Estimates, from a fitted model

For each compound: ML-estimated band gap energy [electronvolts]; ML-estimated Young's modulus [GPa]; ML-estimated hardness [GPa]
Cs3FeO4·8H2O, 3.14 19 1.15
Br2Cu3NdS4, 1.83 55 2.07
CeZr3W2N9, 1.41 240 11.9
GaAg(PS3)2, 2.56 43 2.48
V4SiS8, 0.47 110 5.6
In2Na2S6Sn, 2.65 30 1.50
BeHg3S4, 1.53 62 1.50
Ge0.75Sn0.25SbBS4, 2.14 33 1.77
Co3O2, 1.34 150 5.7
Ge0.37Te0.2Pb0.8Se0.63, 0.49 40 1.08
BaMn(VTe4)(TeH) (P212121), 0.52 30 1.60
CsK3Na2SbAs, 0.79 22 0.99
CuCS0.94O0.06NCl0.04 (R3m), 3.83 38 2.68
SrLa2Se5O14, 4.74 56 3.16
Cu3NbS3.98Se0.02, 2.59 62 3.26
AgGa2.25Al0.75As2S2, 1.80 79 3.73
Si0.9Ge0.1O2, 7.74 90 10.6
MnSi2(SN)2, 3.61 110 7.4
GaSb0.1As0.9, 1.13 110 6.3
Ga4Sn0.3Ge0.7S7, 2.95 54 3.61
Ba3Nd2HfSb2S13, 1.90 59 2.06
ScS2Sn2I3, 1.64 31 0.86
TlYTi3S6Se2, 0.55 61 2.09
ZnGd3AlS7, 2.98 80 4.41